Surrogate-model predictions for possibly hypothetical materials (not simulated directly):

Calculations on Ga0.9375In0.0625As/Al0.4375In0.5625As on GaAs(001) with ML-HSE06 with spin–orbit coupling (remark: this method failed a lab check) yield a valence band offset Ev(In0.0625Ga0.9375As) − Ev(In0.5625Al0.4375As) of 0.07 eV.